Estimated by a model fitted to DFT

We ran ML-estimated r2SCAN on F diffusing interstitially in bixbyite Sc₂O₃ [Ia3̄, #206] (charge state -1) and found that its migration barrier is 1.52 eV.
We ran ML-estimated HSE06 on Pd migration by the interstitial mechanism in HfO2 [P21/c] (monoclinic, charge +1) and found that its migration barrier is 2.77 eV.
We ran ML-predicted r2SCAN on Fe diffusing interstitially in β-Si₃N₄ [P6₃/m, #176] (charge state +2) and found that its migration barrier is 0.34 eV.
When Mn migration by the interstitial mechanism in SiC [P63mc] (4H, charge 0) is calculated with ML-predicted HSE06, the migration barrier is 2.46 eV.
When Co diffusing interstitially in zinc-blende ZnS [F4̄3m, #216] (charge state +1) is calculated with surrogate r2SCAN, the migration barrier is 0.6 eV.
When vacancy-assisted diffusion of substitutional Ag on Al sites in corundum Al₂O₃ [R3̄c, #167] (charge state -4) is calculated with surrogate r2SCAN, the migration barrier is 2.38 eV.
We ran ML-HSE06 on Br diffusing interstitially in rhombohedral LiTaO₃ [R3c, #161] (charge state -1) and found that its migration barrier is 1.24 eV.
We ran ML-r2SCAN on vacancy-assisted diffusion of substitutional I on O sites in monoclinic ZrO₂ [P2₁/c, #14] (charge state +3) and found that its migration barrier is 2.48 eV.
When vacancy-assisted diffusion of substitutional C on O sites in tetragonal SnO [P4/nmm, #129] (charge state 0) is calculated with surrogate r2SCAN, the migration barrier is 1.5 eV.
We ran ML-estimated r2SCAN on O migration by the interstitial mechanism in C [Fd-3m] (diamond-cubic, charge -2) and found that its migration barrier is 2.39 eV.
We ran estimated r2SCAN on Mn migration by the vacancy mechanism in In2O3 [Ia-3] (bixbyite, on In's site, paired with a vacancy of In, charge +1) and found that its migration barrier is 2.75 eV.
We ran surrogate HSE06 on Au diffusing interstitially in hexagonal La₂O₃ [P3̄m1, #164] (charge state +3) and found that its migration barrier is 1.5 eV.